cubic CaK6Cl8 in Fm-3m | ML-r²SCAN+rVV10 | estimated E_gap: 5.92 eV
monoclinic WMoFe2O8F2 in P2_1/c | ML-DFT-HSE06 | estimated E_gap: 3.86 eV
triclinic La3Cu2B3Ir3RhW4 in P1 | ML-DFT-r2SCAN | Drude plasma energy ħΩ_p: 2.27 eV
a-Ta0.87Mg0.1Y0.03O2.32 | ML-r²SCAN+rVV10 (remark: a learned potential made the glass) | formation energy per atom: -3.06 eV atom⁻¹